# Surrogate-model predictions (not first-principles results)

[ML-r2SCAN+rVV10] NbH₂(111) [Fm3̄m] covered by Li(100) (remark: this method failed a lab check): separation work = 1.51 J m⁻²
[ML-r2SCAN+U] Gd6Mo4W2O27 (space group R3c): bulk elastic modulus = 69 GPa
[ML-DFT (r2SCAN)] K15Sr2Mg3Pd40 (space group I4/mmm): predicted band gap = 0.00 eV
[ML-DFT (r2SCAN)] LaAuSi3 (space group I4mm): bulk elastic modulus = 103 GPa
[ML-DFT (r2SCAN)] BaZn₃Al₂ (space group P6/mmm): average linear thermal expansivity at T = 300 K = 20.7 ppm/°C
[ML-DFT (r2SCAN)] Zr₅Sb₅Te₅As₄ (space group Cmmm): enthalpy of formation = -0.73 eV per atom
[ML-r2SCAN+rVV10] (101̄1)-oriented Y₃Te₄ surface (space group R3̄m): surface formation energy = 0.55 J m⁻²
[ML-DFT (r2SCAN)] Ca₂P₂S₆ (space group P6₃/mmc) (remark: without LO-TO splitting): maximum zone-center phonon frequency (no LO-TO splitting) = 611 cm^-1
[ML-HSE06 + SOC] Al₀.₇₅Ga₀.₂₅As₀.₅P₀.₅/InGaP (In fraction 0.3125) interface grown on AlP₀.₅₆₂₅Sb₀.₄₃₇₅(001) (remark: this method failed a lab check): valence band step from the second layer to the first layer = -0.17 eV
[ML-DFT (r2SCAN)] B₄C₃Fe₉₃ amorphous alloy (remark: a learned potential made the glass): ΔEf = 0.13 eV per atom
[ML-DFT (r2SCAN)] bcc strontium, dilute Al dopant: solution enthalpy referenced to the pure solute element = 0.25 eV
[ML-DFT (r2SCAN)] (0001)-oriented Mo₂AlC surface (space group P6₃/mmc): surface formation energy = 2.47 J m⁻²
[ML-r2SCAN+rVV10] single-layer h-BN contacted by Fe(110): unrelaxed W_sep = 1.15 J m⁻²
[ML-DFT (r2SCAN)] LaAlTeO₆ (space group I4₁22): r2SCAN-calculated ε_inf = 3.45
[ML-r2SCAN+rVV10] 2L-HfTeSe₄ (remark: this method failed a lab check): interfacial work of separation = 0.276 J m⁻²
[ML-DFT (r2SCAN)] Ti₂Ru₅GeB₂ (space group P4/mbm): ωp = 3.27 eV